# A fitted model's guesses (not simulated directly)

- Mg3Pd4P4 (Immm): ML-DFT-r2SCAN R at the reflectance dip 36.4 %
- TaCrGeY (P6_3mc): ML-DFT-r2SCAN R at the reflectance dip 44.5 %
- Ca3TaY2N6 (P2/c): ML-DFT-r2SCAN R at the reflectance dip 15.3 %
- TbRuGa3 (Pm-3m): ML-DFT-r2SCAN R at the reflectance dip 45.8 %
- KGaSi (P4/nmm): ML-DFT-r2SCAN R at the reflectance dip 39.2 %
- ScCoIrSi2 (P-6m2): ML-DFT-r2SCAN R at the reflectance dip 41.0 %
- Hf6ZrTa (Amm2): ML-DFT-r2SCAN R at the reflectance dip 52.8 %
- NbNiPtGa (I-4m2): ML-DFT-r2SCAN R at the reflectance dip 51.4 %
- Ca2GaSnSb2Ru3 (Amm2): ML-DFT-r2SCAN R at the reflectance dip 40.5 %
- W2Ga2Al7 (C2/m): ML-DFT-r2SCAN R at the reflectance dip 46.2 %
- TmHg2 (P6/mmm): ML-DFT-r2SCAN R at the reflectance dip 44.6 %
- La3PdGe2 (Pnma): ML-DFT-r2SCAN R at the reflectance dip 42.9 %
- SrRu2Sb2 (I4/mmm): ML-DFT-r2SCAN R at the reflectance dip 36.9 %
- Nb8B6MoIr3Pb6 (P4/n): ML-DFT-r2SCAN R at the reflectance dip 49.5 %
- Ba2Pt4CuZn3 (P-4m2): ML-DFT-r2SCAN R at the reflectance dip 44.7 %
- La2Zr8C5N5 (Fm-3m): ML-DFT-r2SCAN R at the reflectance dip 27.4 %